# Values estimated by a neural network for real and hypothetical materials

Calculations on a Zn antisite on the Gd site (ZnGd) in tetragonal Gd2O5Zn2 (I-42d) with ML-r2SCAN with HSE06 band edges (remark: further charges may be stable) yield a (0/1+) level relative to the valence band maximum of 0.48 eV.
With ML-r2SCAN+rVV10, we obtain for amorphous Zn46Ag42Ga12 oxide (remark: a learned potential made the glass) a mass density of 6.39 g/cm^3.
Calculations on tetragonal AgAlS2 (I-42d) with ML-r2SCAN+rVV10, quasi-harmonic to first order yield a r²SCAN orientation-averaged coefficient of linear thermal expansion at 300 K of 5.8 ppm/°C.
With ML-HSE06, we obtain for orthorhombic ClGaS (Pmn2_1) a predicted bandgap energy of 4.31 eV.
With ML-r2SCAN+rVV10 with HSE06 band edges, we obtain for iridium (001) bonded to Sr-terminated strontium hafnate (101) an n-type barrier height of 2.65 eV.
Calculations on orthorhombic O5Sr2U (Pnma) with ML-r2SCAN+U yield an E_f of -3.41 eV atom⁻¹.
With ML-r2SCAN+rVV10, we obtain for the (213) face of tetragonal CsO6Rb3Ti2 (I4_1/acd) an ionisation energy of 3.66 eV.
With ML-HSE06, we obtain for monoclinic C3H4F3NO (P2_1/c) a predicted bandgap energy of 6.71 eV.
Calculations on the (01-15) surface of ZnMo3N6 (R3m) (from the bulk band edges) with ML-HSE06 yield an ionisation energy of 5.25 eV.
Calculations on a-Co59Fe15Ta9P17 (at.%) with ML-r2SCAN (remark: a learned potential made the glass) yield a formation energy of -0.14 eV atom⁻¹.
With ML-r2SCAN+rVV10, we obtain for tantalum (110) bonded to rock salt-type tantalum nitride (110) (remark: this method failed a lab check) an interfacial cleavage energy of 4.59 J/m2.
With ML-r2SCAN, we obtain for non-crystalline Sb40Te11Se49 (at.%) (remark: a learned potential made the glass) a DC dielectric constant of 32.1.
Calculations on a dilute Si solute in Hf (P63/mmc) with ML-r2SCAN yield an enthalpy of solution from the pure element of -0.59 eV.
Calculations on gallium (010) bonded to Al-terminated Ti2AlN (0001) with ML-r2SCAN+rVV10 (remark: this method failed a lab check) yield an interfacial cleavage energy of 2.10 J/m2.
Calculations on a neutral vacant O site (VO) in monoclinic AgBr3FO12Se3Y3 (C2) (O-rich) with ML-r2SCAN yield a ΔEf of 1.48 eV.
Calculations on HgMgTe (68.75% Hg)/Hg0.5Mg0.5Se0.4375Te0.5625 on a (110) Hg0.625Zn0.375Te substrate with ML-HSE06 with spin–orbit coupling (remark: this method failed a lab check) yield a valence band offset of Hg0.6875Mg0.3125Te with respect to Hg0.5Mg0.5Se0.4375Te0.5625 of 0.48 eV.